ML estimates for known or invented materials (not simulated directly):

We ran ML-r2SCAN+rVV10 on Fd-3m YNi2(100) on Pa-3 SrN2O6(111) (remark: this method failed a lab check) and found that its W$_{sep}$ is 4.3 J/m².
We ran ML-r2SCAN+rVV10 on Fm-3m Pd(100) on I-4 Cu2ZnSnS4(100) (remark: this method failed a lab check) and found that its W$_{sep}$ is 2.5 J/m².
When cubic CdTe(110) deposited on monoclinic NdPO$_4$(011) is calculated with ML-r2SCAN+rVV10 (remark: this method failed a lab check), the W$_{sep}$ is 0.4 J/m².
We ran ML-r2SCAN+rVV10 on Cu3Au-type HfIr$_3$(100) deposited on cubic Cu$_3$NbS$_4$(100) (remark: this method failed a lab check) and found that its W$_{sep}$ is 2.3 J/m².
We ran ML-r2SCAN+rVV10 on orthorhombic AuSn$_4$(010) deposited on tetragonal Ba$_2$HfS$_4$(001) (remark: this method failed a lab check) and found that its W$_{sep}$ is 0.6 J/m².
We ran ML-r2SCAN+rVV10 on Fm-3m YP(100) on P4/nmm Bi2OS2(001) (remark: this method failed a lab check) and found that its W$_{sep}$ is 0.8 J/m².
We ran ML-r2SCAN+rVV10 on Pmc21 AlInN2(010) [wurtzite (10-10)] on Fm-3m Na2Se(111) (remark: this method failed a lab check) and found that its W$_{sep}$ is 0.8 J/m².
When P212121 BaGeO3(001) on P63mc GaN(10-10) is calculated with ML-r2SCAN+rVV10 (remark: this method failed a lab check), the W$_{sep}$ is 1.2 J/m².
We ran ML-r2SCAN+rVV10 on P4/mmm TiAl(110) on F-43m AlP(100) (remark: this method failed a lab check) and found that its W$_{sep}$ is 2.5 J/m².
We ran ML-r2SCAN+rVV10 on Cu3Au-type NbIr$_3$(111) deposited on rhombohedral RbPrSe$_2$(10-14) (remark: this method failed a lab check) and found that its W$_{sep}$ is 1.5 J/m².
We ran ML-r2SCAN+rVV10 on rhombohedral TlErS$_2$(0001) deposited on cubic BaF$_2$(110) (remark: this method failed a lab check) and found that its W$_{sep}$ is 0.3 J/m².
We ran ML-r2SCAN+rVV10 on trigonal SiO$_2$(10-10) deposited on body-centered cubic V(110), lattice match 2 (remark: this method failed a lab check) and found that its W$_{sep}$ is 3.9 J/m².
We ran ML-r2SCAN+rVV10 on cubic YN(100) deposited on rhombohedral B(10-11) (remark: this method failed a lab check) and found that its W$_{sep}$ is 2.3 J/m².
When body-centered cubic Nb(110) deposited on tetragonal Ti$_2$N(111), lattice match 3 is calculated with ML-r2SCAN+rVV10 (remark: this method failed a lab check), the W$_{sep}$ is 4.1 J/m².
We ran ML-r2SCAN+rVV10 on tetragonal Ti$_2$N(210) deposited on hexagonal BN(0001) (remark: this method failed a lab check) and found that its W$_{sep}$ is 0.7 J/m².
When Cmcm La3TaO7(110) on Fm-3m Cu(100), fit 4 is calculated with ML-r2SCAN+rVV10 (remark: this method failed a lab check), the W$_{sep}$ is 1.2 J/m².
We ran ML-r2SCAN+rVV10 on B1 KF(100) deposited on orthorhombic CaB$_2$O$_4$(101) (remark: this method failed a lab check) and found that its W$_{sep}$ is 0.5 J/m².
When cubic Ca(111) deposited on orthorhombic PtO$_2$(110) is calculated with ML-r2SCAN+rVV10 (remark: this method failed a lab check), the W$_{sep}$ is 5.5 J/m².
We ran ML-r2SCAN+rVV10 on C-type Gd$_2$O$_3$(110) deposited on tetragonal TiAl$_3$(112) (remark: this method failed a lab check) and found that its W$_{sep}$ is 1.4 J/m².
We ran ML-r2SCAN+rVV10 on Fm-3m Co2FeAl(110) on P63mc CdS(10-10) (remark: this method failed a lab check) and found that its W$_{sep}$ is 1.5 J/m².
When orthorhombic LaRh(001) deposited on tetragonal CuInSe$_2$(103) is calculated with ML-r2SCAN+rVV10 (remark: this method failed a lab check), the W$_{sep}$ is 2.1 J/m².
We ran ML-r2SCAN+rVV10 on orthorhombic ScSi(001) deposited on tetragonal ZnSiAs$_2$(100) (remark: this method failed a lab check) and found that its W$_{sep}$ is 1.3 J/m².
When hexagonal ScB$_2$(10-11) deposited on tetragonal SnO$_2$(110) is calculated with ML-r2SCAN+rVV10 (remark: this method failed a lab check), the W$_{sep}$ is 2.5 J/m².
When Fm-3m Ar(111) on Pm-3n V3Ge(111) is calculated with ML-r2SCAN+rVV10 (remark: this method failed a lab check), the W$_{sep}$ is 0.3 J/m².
When orthorhombic YGe$_3$(001) deposited on cubic YB$_6$(110) is calculated with ML-r2SCAN+rVV10 (remark: this method failed a lab check), the W$_{sep}$ is 2.1 J/m².
When cubic AlP(110) deposited on SrNiO$_3$(10-10) (P6$_3$/mmc) is calculated with ML-r2SCAN+rVV10 (remark: this method failed a lab check), the W$_{sep}$ is 1.2 J/m².
We ran ML-r2SCAN+rVV10 on orthorhombic YSi(111) deposited on tetragonal Sr$_2$Nb$_5$O$_9$(001) (remark: this method failed a lab check) and found that its W$_{sep}$ is 1.5 J/m².
We ran ML-r2SCAN+rVV10 on hexagonal SrPd$_5$(10-10) deposited on cubic C(110), lattice match 4 (remark: this method failed a lab check) and found that its W$_{sep}$ is 3.7 J/m².
We ran ML-r2SCAN+rVV10 on tetragonal WB(001) deposited on orthorhombic Y$_3$TaO$_7$(110) (remark: this method failed a lab check) and found that its W$_{sep}$ is 1.7 J/m².
When cubic LaMg$_2$(110) deposited on orthorhombic CaZrO$_3$(001) is calculated with ML-r2SCAN+rVV10 (remark: this method failed a lab check), the W$_{sep}$ is 1.5 J/m².
When cubic NaCl(100) deposited on tetragonal Sr$_4$P$_2$O(001) is calculated with ML-r2SCAN+rVV10 (remark: this method failed a lab check), the W$_{sep}$ is 0.5 J/m².
We ran ML-r2SCAN+rVV10 on Fm-3m HoTe(100) on P-42m AgIn5Se8(001) (remark: this method failed a lab check) and found that its W$_{sep}$ is 1.0 J/m².